Values estimated by a neural network (not calculations).

Calculations on the neutral N vacancy (V_N) in AgH19C19SN6O5 (Cm) (N-rich) with ML-r2SCAN+rVV10 yield a formation energy of 0.78 eV.

With ML-DFT (r2SCAN), we obtain for HfSi deposited on amorphous HfO2 (remark: a learned potential made the glass; this method failed a lab check) an effective work function (EWF) of 3.62 eV.

With ML-DFT (r2SCAN), we obtain for FLaSe (P-6m2) an effective mass of electrons of 0.41 m_0.

Calculations on the ML arsenene/TiSe2 interface with ML-r2SCAN+rVV10 yield an unrelaxed W_sep of 0.27 J/m2.

With ML-DFT (r2SCAN), we obtain for the (0001) facet of Fe2Si3 (iron silicide) (P-3m1) a surface energy of 1.80 J/m2.

With ML-DFT (r2SCAN), we obtain for Co3NiCu8 (P-3m1) a bulk modulus K of 177 GPa.

Calculations on the neutral Al vacancy (V_Al) in AlSe (aluminum selenide) (Cm) (Al-rich) with ML-DFT (r2SCAN) yield a formation energy of 2.33 eV.

Calculations on the GaSb0.875As0.125/AlSb0.3125As0.6875 interface on InP(001) with ML-HSE06 with spin–orbit coupling (remark: this method failed a lab check) yield a conduction band offset ΔEc (positive if lower in the first layer) of -0.06 eV.